Estimates, from a fitted model

For each compound: ML-estimated forbidden gap [eV]; ML-estimated bulk modulus [gigapascals]; ML-estimated linear thermal expansion coefficient [10⁻⁶/K]; ML-estimated volume per atom [Å³/atom]
LiInS0.58Te1.42 = 2.04 31.9 10 29
AgSb3PbS6 = 1.38 31.2 16 24
WAu0.02Se1.98 = 1.54 50 8 20
Al0.73In0.27As = 2.07 71 5.0 24
NaSnSb = 0.38 25.9 24 31
CsYb2PSe10 = 1.35 22.5 19 29
AgGaGe2S1.92O0.08Se4 = 2.34 32.5 9 25
In3Te2S (P-3m1, no. 164) = 0.72 36.7 19 28